crystal  space group  theory  result
Sc7Zr2  P-31m  ML-r2SCAN  Drude plasma energy ħΩ_p 2.07 eV
Y6Co2Hg  Immm  ML-r2SCAN  Drude plasma energy ħΩ_p 1.43 eV
CaY3Zn3Co  Amm2  ML-r2SCAN  Drude plasma energy ħΩ_p 2.30 eV
Li7Cd7In5Ag44  C2/m  ML-r2SCAN  Drude plasma energy ħΩ_p 6.13 eV
In4Pd6PtRh  Amm2  ML-r2SCAN  Drude plasma energy ħΩ_p 4.05 eV
Ga3Ge13  Amm2  ML-r2SCAN  Drude plasma energy ħΩ_p 2.95 eV
Sc16H15  R-3m  ML-r2SCAN  Drude plasma energy ħΩ_p 1.79 eV
Hf21FeCo14Si14P3  P4mm  ML-r2SCAN  Drude plasma energy ħΩ_p 2.02 eV
Mg3Ga6Ag6Rh2  P4/mmm  ML-r2SCAN  Drude plasma energy ħΩ_p 5.43 eV
K3Mg20In14  Pm-3m  ML-r2SCAN  Drude plasma energy ħΩ_p 2.71 eV
ScAl2  Cmmm  ML-r2SCAN, from the Fermi surface  average plasma frequency ω_p 4.31 eV
SrPd5Si3  Cmcm  ML-r2SCAN  Drude plasma energy ħΩ_p 3.27 eV